Task: estimate the ML-DFT-r2SCAN result for Al₃₂NiSb₃₂ in P-43m.
Answer: predicted smallest direct band-gap energy E_g,dir 0.83 eV

Task: estimate the ML-DFT-r2SCAN result for CdTi₃C₂ in P3m1.
Answer: density of states at the Fermi energy 0.367 per eV per atom